Estimates for ideal, clean interfaces

With ML-r²SCAN+rVV10, we obtain for hexagonal MoP(10-10) deposited on SiC(100) (F-43m) (remark: this method failed a lab check: work of separation) a work of separation of 3.31 J m⁻². With ML-r²SCAN+rVV10, we obtain for Pnma PtSi(101) on F-43m InSb(110) (remark: this method failed a lab check: work of separation) a work of separation of 1.52 J m⁻². With ML-r²SCAN+rVV10, we obtain for hexagonal Ti2AlN(0001) deposited on cubic Ag(110) a work of separation of 3.09 J m⁻². Calculations on cubic NiSi2(111) deposited on trigonal Ti6O(0001) with ML-r²SCAN+rVV10 yield a work of separation of 3.92 J m⁻².